Estimates, from a fitted model

# ML-estimated lattice thermal conductivity κ_L [W/(m K)]; ML-estimated Debye characteristic temperature [K]; ML-estimated thermal conductivity λ [W m⁻¹ K⁻¹]; ML-estimated T_m [K]; ML-estimated coefficient of thermal expansion [10⁻⁶/K]
SePtO, 20.3, 236, 9.5, 1175, 8.8
YbP$_4$Au$_6$, 1.61, 172, 13.6, 1101, 13.6
Cu1.11Mn0.9P0.7425As0.2475, 2.52, 319, 3.05, 1270, 17.4
Rh$_2$TiSi, 7.0, 390, 7.8, 2082, 10.0
In$_2$Ca$_5$As$_6$, 1.46, 272, 1.47, 1566, 15.1
Ta$_{0.18}$Nb$_{2.82}$Ge, 8.1, 307, 12.2, 2214, 7.5
Ga$_2$Ca$_5$Sb$_6$, 1.20, 243, 1.38, 1291, 15.6
MoMg$_2$Na$_2$As$_4$, 1.44, 240, 1.84, 1105, 19.1
tetragonal Cu$_{0.5}$Ag$_{0.5}$InTe$_2$ (I-42d), 2.01, 175, 1.91, 1005, 8.1
SnPd$_2$Tb$_2$, 3.04, 221, 16.7, 1611, 13.5
Zr$_5$Sb$_3$Pt, 3.98, 287, 7.8, 2195, 10.0
Sr$_{0.828}$Ca$_{0.092}$Fe$_4$As$_{12.04}$, 3.60, 390, 3.04, 1287, 12.0
cubic Ir$_2$AlNb (Fm-3m), 8.2, 315, 17.4, 2282, 7.9
CuIn$_{0.88}$Al$_{0.12}$Te$_2$, 3.75, 197, 2.92, 1064, 9.2
Dy$_{0.3}$Er$_{0.7}$AsSe, 2.94, 269, 3.08, 1761, 12.8
Se$_{0.76}$Te$_{0.24}$, 1.46, 159, 1.33, 579, 27.7